Estimates, from a fitted model

# ML-estimated energy gap [eV]; ML-estimated formation enthalpy per atom [eV/atom]; ML-estimated shear modulus [GPa]
Yb0.2MgBi3.8Te4S3 = 0.33, -0.48, 19
YMnSeS = 1.67, -1.64, 29
Fm-3m PbO0.018Te0.432Se0.35S0.2 = 0.35, -0.44, 25
P-1 Fe3.97Co0.03As5O13 = 2.23, -1.47, 25
La₀.₀₅Ho₀.₉₅N (#225) = 1.74, -1.93, 120
CdHI = 3.40, -0.29, 7.2
NaBi₃(BrO₂)₂ = 2.82, -1.40, 22
Ca₈Ti₃Ru₂N₆O₉ = 0.97, -2.30, 72
Sn₀.₈₃Ge₀.₁₇As₂Se₄ = 1.09, -0.25, 20
Cu₆PO₅Cl = 2.59, -1.08, 22
B₀.₉₆Si₀.₀₄As = 1.76, -0.15, 120
AlV(SO₄)₂ = 2.85, -2.06, 31
TbTaIrO6 = 0.85, -2.59, 66
Rb₀.₁₅Cs₀.₈₅TbF₅ = 6.82, -3.68, 12
Hg₀.₂Ga₀.₈Sb₀.₈Te₀.₂ = 0.47, -0.21, 28
SrLi₂Nd₄SnO₁₀ = 4.74, -3.13, 61
LaZr₁.₅₇Ti₀.₄₃F₁₁ = 6.52, -4.00, 28
CsSmSnS₄ = 2.68, -1.47, 13
LiBiSe₂ = 0.21, -0.73, 21
YTlTe₂.₅Ru₀.₅O₈ = 2.01, -1.71, 27
SePS = 2.58, -0.24, 9
GeSSe (#164) = 2.33, -0.40, 13
Zr0.7Ti0.3S3 = 1.54, -1.49, 27
Ba₃SnSb₂S₈ = 1.66, -1.29, 19
AgZn₂GaS₄ = 2.81, -0.83, 28
LuLa(SmO3)2 = 5.08, -3.80, 70
KInSi₂S₆ (#166) = 2.94, -0.99, 14
CsSnBiS₄ = 1.81, -0.72, 12
ZrHo₂S₅ = 1.54, -2.13, 47
Cu₀.₁₂₉Na₀.₅₁₆Ga₀.₆₁₅Ge₀.₃₈S₂ = 2.81, -0.91, 15
MnTe₃N₂Cl₄ = 2.12, -0.41, 9
LiSbRuO4 = 1.04, -1.61, 45